Machine-learning estimates, not calculations

α-Ga(111)/orthorhombic HfSi(001) by surrogate r2SCAN+rVV10 -> work of separation W_sep 2.1 J/m²